Q: What does ML-hybrid DFT (HSE06) give for a N_O center in Ba4Hf3O10 (#139) (remark: further charges may be stable)?
A: The transition level ε(0/-1) measured from the VBM is 1.99 eV.

Task: estimate the ML-r2SCAN+rVV10 result for 1L-MoTe2 supported on Bi (0001).
Answer: work per unit area to rigidly separate the interface 0.30 J m⁻²

Task: estimate the ML model of a dielectric-dependent hybrid with spin–orbit coupling result for PbHfO3/SrxCa1−xHfO3 (x = 0.5), strained to LaScO3 (001) (remark: this method failed a lab check).
Answer: conduction-band offset (second layer minus the first layer) 1.86 eV

Q: What does ML-DFT (r2SCAN) give for a UCu4Al8(110) slab (#139)?
A: The electron work function is 4.29 eV.

Task: estimate the ML-r2SCAN+rVV10 with HSE06 band edges result for the 4H SiC (11-20)/BaS3 (001) (P-421m) heterointerface.
Answer: valence-band offset (film minus the substrate) -0.18 eV

Q: What does ML-HSE06 with spin–orbit coupling give for InxGa1−xAs (x = 0.25)/In0.375Al0.3125Ga0.3125P, strained to GaAs (001) (remark: this method failed a lab check)?
A: The conduction-band offset (second layer minus the first layer) is 0.44 eV.

Task: estimate the ML-hybrid DFT (HSE06) result for a Sr3Ga3SbSi2O14(10-10) slab (#150) (from the bulk band edges).
Answer: VBM depth below vacuum 8.29 eV

Q: What does ML-r2SCAN+rVV10 with HSE06 band edges give for 1L-α-In2Se3 (tetrahedral In down) supported on Zn (10-10) (remark: this method failed a lab check)?
A: The Ec − EF at the interface is 0.24 eV.